crystal  symmetry  case  functional  isotopically pure lattice thermal conductivity [W/m-K]
cadmium metaarsenate (CdAs$_{2}$O$_{6}$)  P$\bar{3}$1m  for T = 300 K  ML-r²SCAN  13
Y$_{6}$Si$_{3}$N$_{10}$  R$\bar{3}$c  for T = 300 K  ML-r2SCAN+rVV10  2.5